| crystal | symmetry | case | method | remark | VBM depth below vacuum [eV] |
|---|---|---|---|---|---|
| (001) SiO<sub>2</sub> surface | P4<sub>1</sub>2<sub>1</sub>2, #92 | from the bulk band edges | ML-HSE | - | 10.7 |
| (001) BaNd<sub>2</sub>PdO<sub>5</sub> surface | P4/mbm, #127 | from the bulk band edges | ML-HSE | 4f levels left out | 5.2 |